Estimates for ideal, clean interfaces

- I-42d AgInSe2(103) on Fm-3m GeTe(110): ML-predicted r2SCAN+rVV10 work of separation 0.43 J/m²
- Fd-3m NdMg2(111) on I4/mmm Pt2Si(101): ML-predicted r2SCAN+rVV10 work of separation 3.25 J/m²
- PdTe(10-10) (P6_3/mmc) on a Nb5Se4(100) (I4/m) substrate: ML-predicted r2SCAN+rVV10 work of separation 0.52 J/m²
- Fm-3m VH2(110) on P63/mmc Ti(10-10): ML-predicted r2SCAN+rVV10 work of separation 3.98 J/m²
- NbAs(103) (I4_1md) on a SrZnF4(112) (I4_1/a) substrate: ML-predicted r2SCAN+rVV10 (remark: this method failed a lab check: work of separation) work of separation 0.79 J/m²
- Pm-3m FeRh(100) on Pm-3m LaAlO3(110): ML-predicted r2SCAN+rVV10 (remark: this method failed a lab check: work of separation) work of separation 1.95 J/m²
- Hf5Si3(10-10) (P6_3/mcm) on a HfW2(100) (Fd-3m) substrate: ML-predicted r2SCAN+rVV10 work of separation 4.66 J/m²
- Ag(110) (Fm-3m) on a PtTe2(0001) (P-3m1) substrate: ML-predicted r2SCAN+rVV10 work of separation 1.08 J/m²
- Ta2C(10-10) (P-3m1) on a CdS(10-10) (P6_3mc) substrate: ML-predicted r2SCAN+rVV10 (remark: this method failed a lab check: work of separation) work of separation 2.62 J/m²
- P63/mmc Ta3AlC2(0001) on P-31m SrSb2O6(11-20): ML-predicted r2SCAN+rVV10 (remark: this method failed a lab check: work of separation) work of separation 4.3 J/m²
- Ni5Ge3(100) (C2) on a Si(110) (Fd-3m) substrate: ML-predicted r2SCAN+rVV10 (remark: this method failed a lab check: work of separation) work of separation 3.25 J/m²
- Pm-3m ScPd3(111) on Pm-3m TaIr3(111): ML-predicted r2SCAN+rVV10 work of separation 4.9 J/m²
- Ba3SnO(100) (Pm-3m) on a Ca3Ti2O7(100) (Cmc2_1) substrate: ML-predicted r2SCAN+rVV10 (remark: this method failed a lab check: work of separation) work of separation 1.29 J/m²
- PaAs(100) (Fm-3m) on a PdAs2(110) (Pa-3) substrate: ML-predicted r2SCAN+rVV10 work of separation 1.79 J/m²
- PdS(100) (P4_2/m) on a KBr(100) (Fm-3m) substrate: ML-predicted r2SCAN+rVV10 work of separation 0.42 J/m²
- Co(10-10) (P6_3/mmc) on a Nb2C(100) (Pnma) substrate: ML-predicted r2SCAN+rVV10 work of separation 3.49 J/m²
- Mo2C(010) (Pbcn) on a Ba2ZrO4(110) (I4/mmm) substrate: ML-predicted r2SCAN+rVV10 (remark: this method failed a lab check: work of separation) work of separation 1.85 J/m²
- Pm-3m BaZrO3(100) on C2/c Ba2ZnO3(001): ML-predicted r2SCAN+rVV10 work of separation 1.65 J/m²
- SrGa4(112) (I4/mmm) on a Cu2CdSnTe4(001) (I-42m) substrate: ML-predicted r2SCAN+rVV10 (remark: this method failed a lab check: work of separation) work of separation 0.94 J/m²
- Fm-3m AcH2(111) on P63/mmc Lu(0001): ML-predicted r2SCAN+rVV10 work of separation 1.8 J/m²
- TaNi2(001) (I4/mmm) on an YPtSb(100) (F-43m) substrate: ML-predicted r2SCAN+rVV10 (remark: this method failed a lab check: work of separation) work of separation 2.67 J/m²
- TaAs(103) (I4_1md) on a Ni2Ge(100) (Pnma) substrate: ML-predicted r2SCAN+rVV10 work of separation 2.25 J/m²
- P63/mcm Hf5Si3(0001) on Im-3m W(110): ML-predicted r2SCAN+rVV10 work of separation 4.68 J/m²
- I41md NbP(101) on Fm-3m Ni(110): ML-predicted r2SCAN+rVV10 work of separation 4.02 J/m²